# Values estimated by a neural network (not simulated directly)

ML-DFT (r2SCAN) run on tetragonal Y4Se (I4/mmm, tetragonal) finished: heat of formation = -0.72 eV atom⁻¹
ML-r2SCAN+rVV10, quasi-harmonic to first order run on orthorhombic BiSc3Se2 (Immm, orthorhombic) finished: mean linear thermal expansion coefficient at room temperature from r2SCAN = 13.9 10⁻⁶/K